Within ML-DFT-r2SCAN, a V_Te (q = 0) center in Sc7Te (Cmcm, #63) (in the tellurium-rich limit) is found to have a formation energy of 4.1 eV.